Estimates, from a fitted model

For each compound: ML-estimated bulk modulus B [GPa]; ML-estimated mean atomic volume [Å³]; ML-estimated room-temperature thermal conductivity [W/(m K)]; ML-estimated Debye temperature [K]
Zn2FeH6 | 73 7.3 2.2 458
Ba0.5Mg0.5ZnO3 | 100 12.6 2.0 391
Gd3O4 | 130 15.4 3.3 356
CsAg3(CrO3)2 | 66 15.7 1.1 245
BaCeO9Te3 | 53 16.2 1.2 273
W5Ti3 | 230 16.1 44 336
Eu6O | 23 37 1.0 152
Ti2GaO | 170 13.0 16 469
Cr23V6 | 200 12.2 58 571
Ca8Si3Ge | 40 28 1.3 347
Mo3Sb4.9Te2.1 | 110 23 4.2 283
FeSb0.5Y0.5S | 70 18.7 2.6 301
HgSe0.34S0.66 | 56 26 0.77 155
Y3Ga4Ag3Sn4S16 | 54 22 0.68 264
Mn3B | 180 10.0 10 571
Lu11.35PdCd1.65 | 60 27 14 189
Nb3Al0.0054Ga0.5336Te4 | 76 25 1.7 219
H7FeAsC2O8 | 33 9.6 1.4 363
BiO3 [Pm-3m] | 120 13.9 14 313
NaEuFe4As4 | 56 17.9 2.2 259
K11O3 | 8 48 37 145
Sc5Br8 | 25 27 1.5 212
Mn0.2375Fe0.7125O | 150 10.4 5.0 452
Ag2Mo3Se4 | 69 19.8 1.3 209